Estimated by a model fitted to DFT

Os(10-10) (P63/mmc) on Ca3GeO(121) (Imma) / estimated r²SCAN+rVV10 (remark: this method failed a lab check: work of separation) / work per unit area to separate the interface into two free surfaces 2.17 J m⁻²
NiSb(10-10) (P63/mmc) on ScPdSb(100) (F-43m) / estimated r²SCAN+rVV10 (remark: this method failed a lab check: work of separation) / work per unit area to separate the interface into two free surfaces 1.36 J m⁻²
Cu(111) (Fm-3m) on Ag2SiS3(001) (P21/c) / estimated r²SCAN+rVV10 (remark: this method failed a lab check: work of separation) / work per unit area to separate the interface into two free surfaces 1.16 J m⁻²
BeAl2O4(101) (Pnma) on Cr2O3(01-12) (R-3c) / estimated r²SCAN+rVV10 / work per unit area to separate the interface into two free surfaces 2.71 J m⁻²
Y(0001) on NaCl(110) (rock salt structure) / estimated r²SCAN+rVV10 (remark: this method failed a lab check: a work of adhesion's change between two substrates) / reversible work per unit area to separate the interface into two free surfaces 0.76 J m⁻²
Fm-3m Pt(111) on I4/mcm Mo5Ge3(101) / estimated r²SCAN+rVV10 / work per unit area to separate the interface into two free surfaces 4.39 J m⁻²
WSi2(001) (I4/mmm) on PtSi(101) (Pnma) / estimated r²SCAN+rVV10 / work per unit area to separate the interface into two free surfaces 3.04 J m⁻²
Be(0001) on MoN(10−11) (δ-MoN structure) / estimated r²SCAN+rVV10 (remark: this method has passed no lab check, and failed one on pairs that react) / reversible work per unit area to separate the interface into two free surfaces 3.39 J m⁻²
ZrTe(11-20) (P-6m2) on Li2O(111) (Fm-3m) / estimated r²SCAN+rVV10 (remark: this method failed a lab check: work of separation) / work per unit area to separate the interface into two free surfaces 0.55 J m⁻²
TmTl(110) (Pm-3m) on NbRh3(110) (Pm-3m) / estimated r²SCAN+rVV10 / work per unit area to separate the interface into two free surfaces 3.95 J m⁻²
Al(001)/Si-terminated La2SiO5(010) interface / estimated r²SCAN+rVV10 (remark: this method failed a lab check: a work of adhesion's change between two substrates) / reversible work per unit area to separate the interface into two free surfaces 0.95 J m⁻²
FePd(101) (P4/mmm) on KAgO(110) (I4/mmm) / estimated r²SCAN+rVV10 (remark: this method failed a lab check: work of separation) / work per unit area to separate the interface into two free surfaces 0.79 J m⁻²
I-42d ZnSnSb2(101) on Pnma TlF3(010) / estimated r²SCAN+rVV10 / work per unit area to separate the interface into two free surfaces 1.45 J m⁻²
Fd-3m LiGa(110) on Im-3m Mo(110) / estimated r²SCAN+rVV10 / work per unit area to separate the interface into two free surfaces 3.42 J m⁻²
BAsO4(100) (I-4) on BaO(100) (Fm-3m) / estimated r²SCAN+rVV10 / work per unit area to separate the interface into two free surfaces 0.53 J m⁻²
Fm-3m LaSe(100) on F-43m CdTe(100) / estimated r²SCAN+rVV10 (remark: this method failed a lab check: work of separation) / work per unit area to separate the interface into two free surfaces 0.87 J m⁻²